A fitted model's guesses for real and hypothetical materials (not first-principles results):

We ran ML-r2SCAN meta-GGA on NiAgSe (space group Pnma) and found that its interband ε2 (2 eV) is 11.
When ZnNi3Ba4 (space group Pmm2) is calculated with ML-r2SCAN meta-GGA, the states at Fermi level is 0.7 per eV per atom.
We ran ML-r²SCAN with spin–orbit coupling on LaRb2Cl5 (space group Pnma) and found that its conduction spin splitting coefficient α is 0.000 eV Å.
We ran ML-r²SCAN+rVV10 on K2SnUS4 (space group P2/m) and found that its hole density of states mass is 2.4 m_e.
We ran ML-r2SCAN meta-GGA on Co2Cr2ZnGe2 (space group Immm) and found that its elastic constant (C44) is 77 GPa.
When CaIr2In9 (space group R32) is calculated with ML-r2SCAN meta-GGA, the interband ε2 (1 eV) is 32.
We ran ML-r2SCAN meta-GGA on Ga4Au3NiLa2 (space group P-4m2) and found that its interband ε2 (1.25 eV) is 22.
When VCoBi (space group F-43m) is calculated with ML-r2SCAN meta-GGA, the spin polarisation of current is 92 %.
When Sn3Cu2 (space group P63/mmc) is calculated with ML-r2SCAN meta-GGA, the Debye temperature is 227 K.
We ran ML-r²SCAN+rVV10 on amorphous B65Sn35 oxynitride with 35% N (remark: a learned potential made the glass) and found that its mean bond length is 1.83 Å.
We ran ML-r2SCAN meta-GGA on Pt4CaSb6 (space group I-42m) and found that its cohesive energy with spin-orbit coupling is 4.0 eV/atom.
When AgLa3SiPo7 (space group P63) is calculated with ML-r2SCAN meta-GGA, the vibrational free energy (600 K) is -259 meV/atom.
We ran ML-r²SCAN+U+rVV10 on MoW7Zn16O32 (space group C2) and found that its mean field temperature is 39 K.
We ran ML-r2SCAN meta-GGA on Cu4Au3Ba (space group P4/mmm) and found that its daylight through a 10 nm film is 33 %.
When PtIr7Ga12Sr2 (space group Pbam) is calculated with ML-r2SCAN meta-GGA, the interband ε2 (0.5 eV) is 51.
When Ir12TaHf3 (space group P4/mmm) is calculated with ML-r2SCAN meta-GGA, the interband ε2 (5 eV) is 15.
We ran ML-r2SCAN meta-GGA on La5Tl3 (space group P63/mcm) and found that its absorption of a small sphere in water (400 to 700 nm) is 24 μm²/μm³.
When Pb2PtZr5 (space group I4/mcm) is calculated with ML-r2SCAN meta-GGA, the interband ε2 (1.5 eV) is 21.
We ran ML-r²SCAN+U and HSE06 on NiZn2F6 (space group P42/mnm) and found that its electronic polarisability is 8 Å³ per formula unit.
We ran ML-r²SCAN+rVV10 with HSE06 band edges on P_S in ordered W0.5Mo0.5S2 (space group Amm2) (in the growth that favours it most) (remark: further charges may be stable) and found that its formation energy with Fermi level at valence band top (charge -1) is 1.3 eV.
We ran ML-r2SCAN meta-GGA on Be2SrBaP2F2 (space group P4/nmm) and found that its electron density of states mass is 0.7 m_e.
We ran ML-r2SCAN meta-GGA on Zn4GaLa5 (space group P4/mmm) and found that its interband ε2 (1.5 eV) is 31.
We ran ML-r2SCAN meta-GGA on ZnCuNb (space group P63/mmc) and found that its rms Fermi velocity is 4.7 ×10⁵ m/s.
When YCa3C2N6 (space group C2/m) is calculated with ML-r2SCAN meta-GGA, the lowest plasmon is 1 eV.
We ran ML-r²SCAN+U and HSE06 on α-cobalt(II) sulfate and found that its strongest infrared line is 1038 cm-1.
When CoMnO2 (space group R-3m) is calculated with ML-r²SCAN+U, the distance to the next conduction band of its spin is 0.7 eV.
When TaSm2C2N (space group P-3m1) is calculated with ML-r2SCAN meta-GGA, the daylight through a 10 nm film is 42 %.
We ran ML-r²SCAN+rVV10 with HSE06 band edges on an orthorhombic GeAsSe(001)/cubic SiC2N4(110) stack and found that its conduction offset (film less substrate) is -2.0 eV.
When HfZn7Si3Ni2 (space group P21/m) is calculated with ML-r2SCAN meta-GGA, the resistivity times mean free path along worst axis is 47 ×10⁻¹⁶ Ω m².
We ran ML-r²SCAN shifted to the HSE06 gap on CaTiO3 (space group Cmcm) and found that its onset of direct absorption at 1 per μm is 3.8 eV.
We ran ML-r2SCAN meta-GGA on Cu8Ag3P3O14 (space group P1) and found that its density is 5.5 g/cm³.
When Mo2Cr2P5 (space group P63/mmc) is calculated with ML-r²SCAN+rVV10, the magnetisation is 0.00 T.